Formula & Symmetry & System & Functional & Remark & Result \\
\hline
TlY2BiO7 & No. 20 & - & ML-DFT (r2SCAN) & - & m_h* 2.6 m_0 \\
Rb2BaGeTe4 & No. 18 & Sb_Te & ML-hybrid DFT (HSE06) & further charges may be stable & ε(0/-1) − E_v 1.0 eV \\
HgBe4I10 & No. 82 & - & ML-DFT (r2SCAN) & - & ion-clamped dielectric constant (r²SCAN) 3.7 \\
ScHfOs2 & No. 225 & - & ML-DFT (r2SCAN) & - & electrical resistivity at 300 K 4.2 μΩ-cm \\
In0.25Al0.3125Ga0.4375N/In0.125Al0.375Ga0.5N heterojunction on GaN(0001) & - & - & ML-HSE06 + SOC & this method failed a lab check & conduction band lineup (second layer measured from the first layer) 0.4 eV \\
a-SiO2–SrO–Al2O3 (79.2 mol% SiO2, 16.7 mol% SrO, 4.2 mol% Al2O3) & - & - & ML-DFT (r2SCAN) & a learned potential made the glass & formation energy -3.0 eV/atom \\
Fe & P6/mmm & (10-11) surface & ML-DFT (r2SCAN) & - & electron work function 4.1 eV \\
LaGeI & No. 164 & - & ML-r2SCAN+rVV10 & - & ΔH_f -1.3 eV/atom \\
rocksalt-derived Mg2NbN3 & No. 12 & Ag_i & an ML model of the study of a defect (r2SCAN, against HSE06's band edges) & further charges may be stable & defect formation energy at mid-gap under the most favorable growth conditions 6.2 eV \\
CaAlGeN3 & No. 9 & - & ML-DFT (r2SCAN) & - & ΔH_f -1.1 eV/atom \\
I41/amd Sn(110) on Pnma SrZnO2(101) & - & - & ML-r2SCAN+rVV10 with HSE06 band edges & this method failed a lab check & barrier height Φ_Bn 1.3 eV \\
rhombohedral B6As(10-11)/tetragonal CuGaSe2(101) interface & - & - & ML-r2SCAN+rVV10 & this method failed a lab check & work of separation per unit area 1.6 J/m^2 \\
a-La2O3–Al2O3–SiO2 (43.4 mol% La2O3, 20.5 mol% Al2O3, 36.1 mol% SiO2) & - & - & ML-DFT (r2SCAN) & a learned potential made the glass & estimated band gap (tail states included) 4.3 eV \\
a-Si0.9Al0.1O1.95/1L MoS2 interface & - & - & ML-r2SCAN with hybrid band edges & a learned potential made the glass; this method failed a lab check & electron tunneling barrier 3.1 eV \\
cubic InP(100) covered by orthorhombic SiS2(010), fit 2 & - & - & ML-r2SCAN+rVV10 with HSE06 band edges & - & valence band lineup (film measured from the substrate) -2.3 eV \\
Ti4FeSb3Mo6 & No. 7 & (012) surface & ML-DFT (r2SCAN) & - & surface energy 2.0 J/m^2 \\